crystal; space group; method; remark; result
CdS0.9375Se0.0625/In0.4375Al0.5625As, coherently strained to (001)-oriented GaAs; -; ML-HSE06 with spin–orbit coupling; this method failed a lab check; VBM of CdS0.9375Se0.0625 relative to In0.4375Al0.5625As -1.16 eV
Sc2Pt4AgSn3; P-4m2; ML-r²SCAN; -; predicted bandgap 0.00 eV
(310) Si surface; Im-3m, cubic; ML-r²SCAN; -; work function Φ 4.68 eV
Mn3Si2Se6; P-31c; ML-r²SCAN; -; ε_elec from r2SCAN 7.58
RbTe2S4; P1, triclinic; ML-r²SCAN; -; E_f -0.34 eV/atom
monolayer phosphorene on TiN(110); -; ML-r²SCAN+rVV10 with HSE06 band edges; this method failed a lab check; Φ_Bn 0.42 eV
platinum silicide (011) [Pnma]/Ir2Si (001) [Pnma] interface; -; ML-r²SCAN+rVV10; this method failed a lab check; work of separation per unit area 3.34 J/m2
copper cadmium tin sulfide (001) [I-42m]/CaZnF4 (112) [I41/a] heterojunction; -; ML-r²SCAN+rVV10 with HSE06 band edges; -; VBM of Cu2CdSnS4 relative to CaZnF4 4.93 eV
GaGe3N3; R3m, rhombohedral; ML-r²SCAN; -; predicted bandgap 0.09 eV
La2TeO6; P21/c, monoclinic; ML-r²SCAN; -; electronic dielectric constant 3.74
monolayer Bi2Se3 on TiTe2; -; ML-r²SCAN+rVV10 with HSE06 band edges; this method failed a lab check; Φ_Bn -0.37 eV
non-crystalline Sb0.39Se0.3S0.31; -; ML-r²SCAN+rVV10; a learned potential made the glass; density (d) 4.64 g/cc